Approximate values: calculated results with some random noise added.

We report the approximate r2SCAN association energy for Ge_Zr⁰ + Oᵢ⁰ -> (Ge_Zr–Oᵢ)⁰ (> 0 is attractive) for the Oᵢ-Ge_Zr associate in monoclinic ZrO₂ as 0.40 eV.
The approximate HSE06 data give the association energy for Fermi energy at the conduction band edge (> 0 is attractive) for N on P's site next to O on P's site in zinc-blende GaP (F-43m) as about 0.05 eV.
We report the approximate HSE06 association energy for Fermi energy at the conduction band edge (> 0 is attractive) for the S_As-As_Ga associate in GaAs as about 0.81 eV.
For the In_Si-Au_Si associate in Si, the association energy for Au_Si⁺¹ + In_Si⁻¹ -> (Au_Si–In_Si)⁰ (> 0 is attractive) at the approximate r2SCAN level of theory is about 0.96 eV.
For the S_N-C_N associate in AlN, the association energy for C_N⁺¹ + S_N⁺¹ -> (C_N–S_N)⁺² (> 0 is attractive) expected from approximate PBE0 is 0.06 eV.
In the approximate HSE06 description of the Zn_Ga-Te_P associate in GaP, the association energy for Fermi energy at mid-gap (> 0 is attractive) is about 0.02 eV.
The entry for the O_N-Al_B associate in h-BN (P6₃/mmc) records the approximate HSE06 association energy for Al_B⁻¹ + O_N⁰ -> (Al_B–O_N)⁻¹ (> 0 is attractive) as 3.2 eV.
At the approximate HSE06 level, the association energy for Fermi level at the host's own trapped hole's level (> 0 is attractive) for Al on Ga's site next to Ge on Ga's site in beta-Ga2O3 (C2/m) is -0.22 eV.
The approximate HSE06 prediction for the association energy for Ge_Zr⁰ + Mg_Zr⁰ -> (Ge_Zr–Mg_Zr)⁰ (> 0 is attractive) of the Mg_Zr-Ge_Zr associate in monoclinic ZrO₂ (P2₁/c) (remark: the host may rearrange around Ge_Zr–Mg_Zr(0)) is about 0.34 eV.
For the association energy for C_O⁻¹ + Zr_Si⁰ -> (C_O–Zr_Si)⁻¹ (> 0 is attractive) of the Zr_Si-C_O associate in α-quartz SiO₂ (remark: C_O–Zr_Si(-1) has rearranged away from the named sites), approximate PBE0 yields about 0.59 eV.
Based on approximate PBE0, the association energy for F_O⁺¹ + Y_Ge⁻¹ -> (F_O–Y_Ge)⁰ (> 0 is attractive) for the Y_Ge-F_O associate in alpha-quartz GeO₂ (remark: Y_Ge can rearrange into a lower defect) is estimated at about 2.32 eV.
The approximate HSE06 association energy for F_O⁺¹ + Zr_Hf⁰ -> (F_O–Zr_Hf)⁺¹ (> 0 is attractive) for the Zr_Hf-F_O associate in baddeleyite-type HfO₂ is about 0.01 eV.
Going by approximate HSE06, the association energy for Cl_O⁺¹ + V_Al⁻¹ -> (Cl_O–V_Al)⁰ (> 0 is attractive) for the V_Al-Cl_O associate in alpha-Al₂O₃ (remark: Cl_O–v_Al can rearrange into a lower defect; v_Al can rearrange into a lower defect) should be 3.45 eV.
